Within ML-r2SCAN meta-GGA, Y2Mg4InGe3 (space group P-4m2, #115) is found to have a shear modulus G of 32 GPa. Mg2Cu4InGa3 (space group P-4m2, #115) was studied in ML-r2SCAN meta-GGA, where its shear modulus G equals 30 GPa.